Surrogate-model predictions for materials that may not exist (not calculations)

YLiHfS4 (P-1) by ML-r²SCAN => hole mass 0.95 m_e
SrHf2BiAs3P (C2/m) by ML-r²SCAN => estimated band gap 0.00 eV
amorphous Si37La31Al20Ta12 oxide by an ML model of a learned potential => density 4.54 g/cm³
Pa3Rh3Sb4 (I-43d), point defect O_Sb, under the most favorable growth conditions for the defect by ML-r²SCAN with HSE06 band edges (remark: further charges may be stable) => formation energy with Fermi level in mid gap 3.45 eV
GaAs/Al0.4375Ga0.5625As on InP(110) by ML-HSE06+SOC (remark: this method failed a lab check) => electron barrier from the first layer into the second 0.42 eV
Cd2Zn2Te3 (P-6m2) by ML-r²SCAN => estimated band gap 0.39 eV
cubic Fe(110) on bcc V(110) by ML-r²SCAN+rVV10 (remark: this method failed a lab check) => work of separation 5.71 J/m²
RbK(OH)Cl(21-1) surface (P21/m), from the bulk band edges by ML-HSE06 => ionization potential 5.78 eV
melt-quenched amorphous silicon lanthanum tantalum oxide (La/(Si+La+Ta) = 0.18, Ta/(Si+La+Ta) = 0.12) by ML-r²SCAN (remark: a learned potential made the glass) => formation energy -3.06 eV/atom
Sc4O (Cmce) by ML-r²SCAN (remark: without LO-TO splitting) => highest zone-center phonon 399 cm-1
K4RbLuF16 (P1) by ML-r²SCAN => electron effective mass 19.0 m_e
nickel(II) sulfide(001) surface (P4/nmm) by ML-r²SCAN+rVV10 => surface energy 0.28 J/m2
beta-Ti2Se by ML-r²SCAN => estimated band gap 0.00 eV
Rb3KO2 (Pmmn) by ML-r²SCAN+rVV10 => hole mass 4.7 m_e
C2/m MgV2O6(001) on P-3m1 CaZn2P2(0001) by ML-r²SCAN+rVV10 with HSE06 band edges => valence offset (film less substrate) -3.18 eV
amorphous Ta55Sc20Zr18Y7 oxide by ML-r²SCAN with HSE06's shift (remark: a learned potential made the glass; this method failed a lab check) => estimated Tauc gap 4.82 eV
Cs3Mn2Cl8 (R-3m) by ML-r²SCAN+U+rVV10 => formation energy -1.83 eV/atom
wolframite NiWO4(120)/c-BN(110) stack by ML-r²SCAN+rVV10 with HSE06 band edges => valence offset (film less substrate) -0.77 eV
cadmium silicon arsenide (I-42d), point defect C_As, under the most favorable growth conditions for the defect by ML-r²SCAN with HSE06 band edges (remark: further charges may be stable) => formation energy with Fermi level in mid gap 2.09 eV
glassy hafnium zirconium lanthanum oxynitride (Hf0.39Zr0.36La0.25O0.254N1.081) by ML-r²SCAN+rVV10 (remark: a learned potential made the glass) => formation energy -2.10 eV/atom
Cs(HF)(H2PO4) (Pna21) by ML-r²SCAN => hole mass 20.3 m_e
interface between a-Y0.9Si0.1O1.1 and GaN by ML-r²SCAN with hybrid band edges (remark: a learned potential made the glass; this method failed a lab check) => electron barrier 1.41 eV
cubic LaPb3(100)/orthorhombic Si2CN4(100) interface by ML-r²SCAN+rVV10 with HSE06 band edges (remark: this method failed a lab check) => electron barrier 2.79 eV
C16H20Cl4CdN6O8 (P-1) by ML-r²SCAN+rVV10 => hole mass 9.1 m_e